Surrogate-model predictions

Interstitial Sn diffusion in 4H-SiC (+1 charge state) was studied in ML-predicted DFT (r2SCAN), where its migration barrier equals 2.9 eV.
Br on O's site next to Y on Ti's site in rutile TiO2 in P42/mnm was studied in ML-estimated hybrid DFT (HSE06), where its binding energy of the complex (positive if bound) for $\mathrm{Br_{O}}^{+}$ + $\mathrm{Y_{Ti}}^{-}$ ⇌ ($\mathrm{Br_{O}}$–$\mathrm{Y_{Ti}}$)$^{0}$ equals 0.06 eV.
Within ML-hybrid DFT (HSE06), Si on W's site next to a vacancy of S in 2H-WS2 in P63/mmc (remark: shallow levels aren't counted) is found to have an acceptor ionization energy (0/−) of 0.2 eV.
A complex of interstitial Na and substitutional Nb on the Si site in sinoite (Si$_{2}$N$_{2}$O) was studied in ML-predicted hybrid DFT (HSE06), where its binding energy of the complex (positive if bound) for E$_{F}$ at the CBM equals 0.2 eV.
Within surrogate hybrid DFT (HSE06), Mo on Hf's site next to S on O's site in HfO2 in Pca21 is found to have a binding energy of the complex (positive if bound) for $\mathrm{Mo_{Hf}}^{-}$ + $\mathrm{S_{O}}^{0}$ ⇌ ($\mathrm{Mo_{Hf}}$–$\mathrm{S_{O}}$)$^{-}$ of 0.81 eV.
Interstitial C diffusion in ZnSe (neutral) was studied in ML-hybrid DFT (HSE06), where its migration barrier equals 1.1 eV.
Within ML-predicted hybrid DFT (HSE06), interstitial As diffusion in ZnTe (neutral) is found to have a migration barrier of 0.54 eV.
A complex of Zn at a substitutional site and Ag at a substitutional site in Si was studied in ML-hybrid DFT (HSE06) (remark: shallow levels aren't counted), where its acceptor ionization energy (0/−) equals 0.42 eV.
A complex of substitutional Te on the As site and substitutional Li on the Al site in AlAs was studied in ML-hybrid DFT (HSE06), where its binding energy of the complex (positive if bound) for E$_{F}$ at the VBM equals 0.59 eV.
Within ML-hybrid DFT (HSE06), a complex of substitutional Y on the La site and substitutional C on the La site in hexagonal La$_{2}$O$_{3}$ is found to have a binding energy of the complex (positive if bound) for E$_{F}$ at the CBM of 0.09 eV.
$\mathrm{V_{C}}$-mediated $\mathrm{Ag_{C}}$ diffusion in diamond-cubic C (+2 charge state) was studied in estimated hybrid DFT (HSE06), where its migration barrier equals 7.84 eV.
A complex of substitutional F on the O site and substitutional As on the Zn site in ZnO was studied in estimated hybrid DFT (HSE06), where its binding energy of the complex (positive if bound) for $\mathrm{As_{Zn}}^{+}$ + $\mathrm{F_{O}}^{+}$ ⇌ ($\mathrm{As_{Zn}}$–$\mathrm{F_{O}}$)$^{2+}$ equals -0.26 eV.
Within ML-estimated hybrid DFT (HSE06), a complex of substitutional Te on the N site and substitutional P on the N site in GaN is found to have a binding energy of the complex (positive if bound) for neutral pair from neutral constituents of 0.05 eV.
A complex of a Ga vacancy and substitutional La on the In site in monoclinic InGaZnO$_{4}$ in P2/m (chemically ordered alloy) was studied in ML-estimated hybrid DFT (HSE06), where its binding energy of the complex (positive if bound) for neutral pair from neutral constituents equals 0.5 eV.
A complex of interstitial vanadium and substitutional Ga on the Si site in zircon (ZrSiO$_{4}$) was studied in ML-hybrid DFT (HSE06) (remark: shallow levels aren't counted), where its transition level ε(2+/+) measured from the VBM equals 2.82 eV.
Within surrogate hybrid DFT (HSE06), interstitial Mo diffusion in AlN (+4 charge state) is found to have a migration barrier of 2.21 eV.
A complex of substitutional Li on the Ga site and substitutional Hf on the Ga site in CuAu-type InGaAs$_{2}$ (chemically ordered alloy) was studied in ML-predicted hybrid DFT (HSE06), where its binding energy of the complex (positive if bound) for neutral pair from neutral constituents equals 1.02 eV.
Interstitial vanadium diffusion in β-Ga$_{2}$O$_{3}$ (+1 charge state) was studied in surrogate hybrid DFT (HSE06), where its migration barrier equals 0.74 eV.
Within ML-predicted hybrid DFT (HSE06), a complex of substitutional Al on the Si site and substitutional Al on the Si site in beta-Si$_{3}$N$_{4}$ (remark: shallow levels aren't counted) is found to have a donor ionization energy (+/0) of 5.76 eV.
A complex of substitutional W on the Sc site and substitutional Cu on the Sc site in cubic Sc$_{2}$O$_{3}$ in Ia$\bar{3}$ was studied in surrogate hybrid DFT (HSE06), where its binding energy of the complex (positive if bound) for $\mathrm{Cu_{Sc}}^{-}$ + $\mathrm{W_{Sc}}^{3+}$ ⇌ ($\mathrm{Cu_{Sc}}$–$\mathrm{W_{Sc}}$)$^{2+}$ equals 1.27 eV.
Within ML-predicted DFT (r2SCAN), $\mathrm{V_{Ni}}$-mediated $\mathrm{Hf_{Ni}}$ diffusion in orthorhombic NiSi is found to have a migration barrier of 2.45 eV.
Within ML-hybrid DFT (HSE06), a complex of a Ce vacancy and substitutional Sc on the Ce site in fluorite CeO$_{2}$ (remark: shallow levels aren't counted) is found to have a transition level ε(2−/3−) measured down from the CBM of 1.98 eV.
Within ML-estimated hybrid DFT (HSE06), C on O's site next to Na on Sn's site in rutile SnO2 in P42/mnm is found to have a binding energy of the complex (positive if bound) for $\mathrm{C_{O}}^{4+}$ + $\mathrm{Na_{Sn}}^{-}$ ⇌ ($\mathrm{C_{O}}$–$\mathrm{Na_{Sn}}$)$^{3+}$ of 6.57 eV.
Within ML-hybrid DFT (HSE06), a complex of interstitial N and substitutional N on the O site in α-quartz SiO$_{2}$ (remark: shallow levels aren't counted) is found to have a transition level ε(0/2−) measured from the VBM of 5.59 eV.